# Machine-learning estimates for possibly hypothetical materials

Task: estimate the ML-r2SCAN meta-GGA result for Pt8Cu16In3Sr9 (space group P1).
Answer: bare conduction-electron plasma energy E_p 3.00 eV

Q: What does ML-r2SCAN meta-GGA give for Pt5Pd6Hf (space group Immm)?
A: The bare conduction-electron plasma energy E_p is 4.00 eV.

Task: estimate the ML-r2SCAN meta-GGA result for PdAgTi2 (space group P4mm).
Answer: bare conduction-electron plasma energy E_p 3.78 eV

Q: What does ML-r2SCAN meta-GGA give for ScHf2Rh4Si4 (space group Immm)?
A: The bare conduction-electron plasma energy E_p is 3.12 eV.

Q: What does ML-r2SCAN meta-GGA give for Y3Ni2In4 (space group C2/m)?
A: The bare conduction-electron plasma energy E_p is 2.93 eV.

Task: estimate the ML-r2SCAN meta-GGA result for InTaS2 (space group R-3m).
Answer: bare conduction-electron plasma energy E_p 4.78 eV

Q: What does ML-r2SCAN meta-GGA give for Mn2Zn6GePd7 (space group P4/mmm)?
A: The bare conduction-electron plasma energy E_p is 5.10 eV.

Task: estimate the ML-r2SCAN meta-GGA result for InCu2Ge (space group Pmmn).
Answer: bare conduction-electron plasma energy E_p 6.99 eV

Q: What does ML-r²SCAN+rVV10 give for Ga3Sn6Hg2Ge4Bi5 (space group R3m)?
A: The bare conduction-electron plasma energy E_p is 2.86 eV.

Task: estimate the ML-r2SCAN meta-GGA result for Nb3Ta4Ti (space group Pmmm).
Answer: bare conduction-electron plasma energy E_p 6.21 eV

Task: estimate the ML-r2SCAN meta-GGA result for Ag5IrGa6 (space group Cmmm).
Answer: bare conduction-electron plasma energy E_p 5.92 eV

Task: estimate the ML-r2SCAN meta-GGA result for PtSrH3 (space group I4/mcm).
Answer: bare conduction-electron plasma energy E_p 4.80 eV

Task: estimate the ML-r2SCAN meta-GGA result for SrHg3Ge2 (space group C2/m).
Answer: bare conduction-electron plasma energy E_p 3.13 eV

Q: What does ML-r2SCAN meta-GGA give for HfRhMg3 (space group Pmmn)?
A: The bare conduction-electron plasma energy E_p is 3.97 eV.

Q: What does ML-r2SCAN meta-GGA give for Al7Pd4La3 (space group C2/m)?
A: The bare conduction-electron plasma energy E_p is 3.05 eV.

Q: What does ML-r2SCAN meta-GGA give for Ca21Mg15Sc4Cu3Au14 (space group C2/m)?
A: The bare conduction-electron plasma energy E_p is 2.78 eV.

Q: What does ML-r2SCAN meta-GGA give for ZnCo2Ge (space group Fm-3m)?
A: The bare conduction-electron plasma energy E_p is 4.71 eV.

Task: estimate the ML-r2SCAN meta-GGA result for Rh2Ga6Mg (space group C2/m).
Answer: bare conduction-electron plasma energy E_p 4.75 eV

Task: estimate the ML-r2SCAN meta-GGA result for Pt2RuTa (space group P4/mmm).
Answer: bare conduction-electron plasma energy E_p 4.62 eV

Q: What does ML-r²SCAN+rVV10 give for InTe2 (space group Cmcm)?
A: The bare conduction-electron plasma energy E_p is 3.83 eV.

Q: What does ML-r2SCAN meta-GGA give for RuCo2Al13Sc3 (space group Fm-3m)?
A: The bare conduction-electron plasma energy E_p is 2.96 eV.

Task: estimate the ML-r2SCAN meta-GGA result for AuCoNi2 (space group P4/mmm).
Answer: bare conduction-electron plasma energy E_p 6.54 eV

Q: What does ML-r2SCAN meta-GGA give for Mo2AsP3 (space group Cm)?
A: The bare conduction-electron plasma energy E_p is 2.23 eV.

Q: What does ML-r2SCAN meta-GGA give for Cu10Ni2La (space group Fmmm)?
A: The bare conduction-electron plasma energy E_p is 4.05 eV.

Q: What does ML-r2SCAN meta-GGA give for Ba3EuGaN2 (space group Pmma)?
A: The bare conduction-electron plasma energy E_p is 1.42 eV.

Q: What does ML-r2SCAN meta-GGA give for Ba3Ag4Zn4 (space group R3m)?
A: The bare conduction-electron plasma energy E_p is 3.45 eV.

Task: estimate the ML-r2SCAN meta-GGA result for TiSSc5 (space group P4/mmm).
Answer: bare conduction-electron plasma energy E_p 1.96 eV

Task: estimate the ML-r2SCAN meta-GGA result for CuMg3Ba (space group Pm-3m).
Answer: bare conduction-electron plasma energy E_p 3.44 eV

Task: estimate the ML-r2SCAN meta-GGA result for AlGa4In (space group C2/m).
Answer: bare conduction-electron plasma energy E_p 7.33 eV

Q: What does ML-r2SCAN meta-GGA give for PdHf (space group Pm-3m)?
A: The bare conduction-electron plasma energy E_p is 6.48 eV.

Task: estimate the ML-r2SCAN meta-GGA result for Rh3Pt5Cd2Cr10 (space group I4mm).
Answer: bare conduction-electron plasma energy E_p 2.60 eV

Task: estimate the ML-r2SCAN meta-GGA result for Y3Fe2PtIn3 (space group Cm).
Answer: bare conduction-electron plasma energy E_p 2.51 eV